These calculated values have been blurred a little, so none is exact.

For the migration barrier in the (1 0 0) plane for Pd_i migration in ZrO2 (#14, monoclinic, neutral charge state), the approximate HSE06 value is 1.81 eV.
For Cl_i migration in CdTe (1- charge state), the approximate HSE06 three-dimensional migration energy is about 0.8 eV.
According to approximate HSE06, the pair binding energy (positive = bound) for neutral pair from neutral constituents for the B–vacancy complex (B_Be–Vac_Be) in alpha-BeO equals 7.44 eV.
Density functional theory with approximate r²SCAN puts the E_seg at the most stable site for W dissolved in Co at 800 K at -0.87 eV.
With the approximate r2SCAN+rVV10 with HSE06 band edges functional, the E_c − E_F at the interface for the LuMg (100)/In2S3 (001) interface (remark: this method failed a lab check: a barrier's change between two metals on one substrate) works out to about 0.24 eV.
Applied to N in Ru at 400 K, approximate r²SCAN gives the GB segregation free energy as -1.22 eV.
With exchange and correlation described by approximate r²SCAN, the highest solute-jump saddle-point energy E_sp for Ta-vacancy-assisted migration of Ta-site Nb in TaC (#225, rock-salt) is 5.16 eV.
With the approximate r2SCAN+rVV10 with HSE06 band edges functional, the valence band lineup (PbBi2Te4 measured from In2Se3-tet) for In2Se3-tet on PbBi2Te4 (remark: this method failed a lab check: barrier for holes) works out to 0.0 eV.
